Q: What does ML-HSE give for CaInF6 in Fm-3m?
A: The predicted band gap is 0.00 eV.

Q: What does ML-r²SCAN give for Rh2Ga3Zn2 in Cmmm, No. 65?
A: The Drude plasma frequency is 5.25 eV.

Q: What does ML-r²SCAN+rVV10 give for MgBe3Se4 in Pmn21, No. 31?
A: The predicted band gap is 3.73 eV.

Q: What does an ML model of a dielectric-dependent hybrid + spin-orbit coupling give for the K0.5Ag0.5NbO3/K0.5Na0.5NbO3 interface, strained to Sr0.5Pb0.5Zr0.25Sn0.75O3 (001) (remark: this method failed a lab check)?
A: The hole barrier from K0.5Ag0.5NbO3 into K0.5Na0.5NbO3 is 0.14 eV.

Q: What does ML-r²SCAN give for BaMgCuAs2(112) in P4, No. 75?
A: The work function is 3.87 eV.

Task: estimate the ML-r²SCAN result for Rh3AuNi2 in P31m.
Answer: E_form 0.08 eV atom⁻¹

Task: estimate the ML-r²SCAN+U result for Rh3O3(SbO4) in R3m, No. 160 (T = 300 K).
Answer: isotopically pure lattice thermal conductivity 21.0 W/m·K

Q: What does ML-r²SCAN+rVV10 give for a film of monoclinic Bi2Se3O10(110) on hexagonal LaBr3(10-10) (remark: this method failed a lab check)?
A: The ideal work of separation (W_sep) is 0.27 J/m².

Task: estimate the ML-r²SCAN+rVV10 result for amorphous Si53Al34Y13 oxynitride with 32% N (remark: a learned potential made the glass).
Answer: mass density 3.23 g cm⁻³

Task: estimate the ML-r²SCAN result for a single manganese impurity atom in V in P63/mmc, No. 194.
Answer: heat of solution with respect to the pure elemental solute -0.16 eV

Task: estimate the ML-HSE06 + spin-orbit coupling result for the ZnS0.25Se0.75/GaAs0.625P0.375 interface, strained to GaAs (001) (remark: this method failed a lab check).
Answer: electron barrier from ZnS0.25Se0.75 into GaAs0.625P0.375 0.08 eV

Q: What does ML-r²SCAN give for BaSrBe2Al2O7 in P1, No. 1?
A: The predicted band gap is 5.03 eV.

Q: What does ML-r²SCAN give for La6Ce3N10 in R3m, No. 160?
A: The E_form is -1.54 eV atom⁻¹.

Q: What does ML-r²SCAN with HSE06 band edges give for Th on S's site in Pr2ThS5 in Pnma (remark: further charges may be stable; 4f levels left out)?
A: The (+/0) defect level above the top of the valence band is 2.01 eV.

Q: What does ML-r²SCAN give for Ca3LaHo6BS15(001) in Pnma, No. 62 (from the bulk band edges) (remark: 4f levels left out)?
A: The ionization potential is 5.92 eV.

Task: estimate the ML-HSE06 on a learned potential's paths result for Zn vacancy hopping in ZnGa4O7 in C2/c, No. 15 (ion charge: 2, path: the easiest).
Answer: diffusion energy barrier 2.25 eV

Q: What does ML-r²SCAN give for SiO2/HfO2 (amorphous, oxide dipole layer with Sn/Lu = 50/50) (remark: a learned potential made the glass; this method failed a lab check; the HfO2 is largely crystalline)?
A: The gate threshold voltage shift is -0.130 V.

Q: What does ML-r²SCAN give for Co25Ni4 in I-43m, No. 217?
A: The predicted band gap is 0.00 eV.

Q: What does ML-r²SCAN give for Cu2HgCl4(001) in I41/amd, No. 141?
A: The E_surf is 0.12 J/m².

Q: What does ML-r²SCAN+rVV10 give for SbGeTe3 in P-31m, No. 162?
A: The E_form is -0.11 eV atom⁻¹.

Q: What does ML-r²SCAN give for CaHgZn2O4 in I-42m, No. 121?
A: The shear modulus is 17.8 GPa.

Q: What does ML-r²SCAN with HSE06 band edges give for NbZn3/SiGe(100) (remark: this method failed a lab check)?
A: The n-type barrier height is 0.59 eV.

Q: What does ML-r²SCAN give for Tb2PtSb4 in P-4m2?
A: The electron-phonon resistivity at 300 K is 33.8 μΩ cm.

Q: What does ML-r²SCAN give for BaSnSb2S6 in P-31c, No. 163?
A: The predicted band gap is 1.18 eV.